Estimated by a model fitted to DFT

| crystal | symmetry | case | method | remark | result |
|---|---|---|---|---|---|
| wurtzite GaN | - | S at a N site next to an extra, interstitial Be atom | ML-predicted HSE06 | shallow levels aren't counted | transition level above valence band (+3/+1) 2.82 eV |
| 4H-SiC | P63mc | nearest-neighbour configuration of Mo substituting for Si and Co at an interstitial site | surrogate HSE06 | shallow levels aren't counted | ε(+2/+1) above the valence band maximum 0.9 eV |
| BN | F-43m | first-neighbour pair formed by a single F atom replacing N and the Na interstitial | ML-predicted HSE06 | shallow levels aren't counted | +1/-1 thermodynamic level (from VBM) 4.37 eV |
| hexagonal La2O3 | - | complex of aluminum at a lanthanum site and iron on the lanthanum site | ML-predicted HSE06 | shallow levels aren't counted | energy of the +3/+2 transition above the valence band top 0.32 eV |
| α-quartz SiO2 | - | interstitial H next to interstitial K | surrogate HSE06 | shallow levels aren't counted | ε(+2/0) referenced to the valence band edge 3.71 eV |
| polar orthorhombic HfO2 | Pca21 | complex of a Ba_Hf substitution and Sc at a Hf site | ML-predicted HSE06 | shallow levels aren't counted | ε(-1/-3) above the valence band maximum 1.84 eV |
| θ-Al2O3 | C2/m | substitutional Sn on the Al sublattice beside substitutional As on the Al sublattice | surrogate HSE06 | shallow levels aren't counted | ε(-1/-3) − E_V 6.1 eV |
| diamond cubic Si | Fd-3m | F on Si's site next to Zn on Si's site | estimated HSE06 | shallow levels aren't counted | +1/0 charge-state transition energy above the VBM 0.8 eV |